KFeH4As4O14 (P-1, no. 2) was studied in ML-r²SCAN+U+rVV10, where its vibrational free energy (600 K) equals 14 meV/atom.
Within ML-DFT (r2SCAN), K2NiAsSe4 (I-4, no. 82) is found to have a hole mass (along c) of 3.2 m_e.
Within ML-DFT (r2SCAN), Ag2MnVS4 (I-4, no. 82) is found to have a log moment slope with log volume of 0.32.
Ta2ZnGa3 (P6_3/mmc, no. 194) was studied in ML-DFT (r2SCAN), where its predicted band gap with spin-orbit coupling equals 0.00 eV.
Within ML-r²SCAN+rVV10 and r²SCAN, SrCa2InAs3 (I4mm, no. 107) is found to have an electron Frohlich coupling of 0.82.
Within ML-DFT (r2SCAN), Ba8La5Mg (I4/mmm, no. 139) is found to have a bulk over shear modulus of 1.60.
Within ML-DFT (r2SCAN), MgSn2O3 (Pnma, no. 62) is found to have a vibrational free energy (50 K) of 53.8 meV/atom.
Mn7Nb7V3Cu3O38 (P2, no. 3) was studied in ML-DFT (r2SCAN), where its electron density of states mass equals 4.3 m_e.
Within ML-r²SCAN+rVV10 shifted to the HSE06 gap, RbNbCl6 (F-43m, no. 216) is found to have an efficiency of an ideal solar cell 0.5 μm thick by direct absorption of 1.8 %.
BaSr2Ni5B2Rh5 (F222, no. 22) was studied in ML-DFT (r2SCAN), where its resistivity times mean free path along worst axis equals 31.4 ×10⁻¹⁶ Ω m².
Within ML-DFT (r2SCAN), Sr2Pd4Ge3Si (P-4m2, no. 115) is found to have an elastic constant (C12) of 52 GPa.
Within ML-r²SCAN+rVV10, amorphous Zr61Lu39 oxide (remark: a learned potential made the glass) is found to have a mean coordination of the cations of 6.36.
Ca4Se3 (R-3m, no. 166) was studied in ML-DFT (r2SCAN), where its lowest plasma frequency equals 0.44 eV.
Within ML-DFT (r2SCAN), Zr2Sc2Sn (I4/mmm) is found to have a transverse sound speed of 2.74 km/s.
Within ML-DFT (r2SCAN), MgIn3Ga2Pd2Au (Cmcm) is found to have a resistivity times mean free path of 13.6 ×10⁻¹⁶ Ω m².
Sr3TaP3O (Pnma, no. 62) (temperature: 300 K) was studied in ML-r²SCAN+rVV10, where its median lifetime (heat carriers) equals 19.2 ps.